Properties predicted by machine learning (not first-principles results).

With ML-HSE06+SOC, we obtain for the junction between Ge and In0.25Al0.5625Ga0.1875As, coherently strained to (001)-oriented In0.47Al0.53As (remark: this method failed a lab check) a barrier height for holes going from the first layer to the second layer of 0.91 eV.
Calculations on the junction between Si0.25Ge0.71875Sn0.03125 and Si, coherently strained to (001)-oriented Si0.5Ge0.5 with ML-HSE06+SOC (remark: this method failed a lab check) yield a barrier height for holes going from the first layer to the second layer of 0.61 eV.
Calculations on the junction between MgS0.3125Se0.6875 and Hg0.4375Cd0.5625Se, coherently strained to (110)-oriented InP with ML-HSE06+SOC (remark: this method failed a lab check) yield a barrier height for holes going from the first layer to the second layer of -1.33 eV.
With ML-HSE06+SOC, we obtain for the junction between Al0.25Ga0.75As and Al0.4375Ga0.5625As, coherently strained to (001)-oriented GaAs (remark: this method failed a lab check) a barrier height for holes going from the first layer to the second layer of 0.11 eV.